compound; symmetry; system; functional; result
InTlAl2Se4; I-42m, #121; -; ML-r²SCAN+rVV10; κL (avg., isotopically pure, 300 K, r2SCAN-BTE) 1.19 W m-1 K-1
BiZrSbO6; R3, #146; at 300 K; ML-DFT-r2SCAN; monoisotopic lattice thermal conductivity 3.7 W m-1 K-1
ordered Ba0.75Sr0.25NiO2; Pmmn, #59; at 300 K; ML-r²SCAN+U; monoisotopic lattice thermal conductivity 2.99 W m-1 K-1
Ca2In2O5; Fmmm; at 300 K; ML-DFT-r2SCAN; monoisotopic lattice thermal conductivity 5.7 W m-1 K-1
ordered Rb0.5Li0.5SbSO; P1, #1; at 300 K; ML-DFT-r2SCAN; monoisotopic lattice thermal conductivity 0.90 W m-1 K-1
YSiHBrF3; P2/m, #10; at 300 K; ML-DFT-r2SCAN; monoisotopic lattice thermal conductivity 2.22 W m-1 K-1
Na3PdO2; P4_2/mnm, #136; at 300 K; ML-DFT-r2SCAN; monoisotopic lattice thermal conductivity 2.99 W m-1 K-1
Ba4P2Te; Fd-3m; at 300 K; ML-r²SCAN+rVV10; monoisotopic lattice thermal conductivity 1.82 W m-1 K-1
Si33C31; Pm, #6; at 300 K; ML-DFT-r2SCAN; monoisotopic lattice thermal conductivity 187 W m-1 K-1
Li3Bi2V3O12; C2/c; temperature: 300; ML-DFT-r2SCAN; κL (avg., isotopically pure, 300 K, r2SCAN-BTE) 1.19 W m-1 K-1
GeSb3W3ClO14; P1, #1; at 300 K; ML-DFT-r2SCAN; monoisotopic lattice thermal conductivity 1.86 W m-1 K-1
CaSrMgAsP; Cmc2_1, #36; at 300 K; ML-r²SCAN+rVV10; monoisotopic lattice thermal conductivity 3.23 W m-1 K-1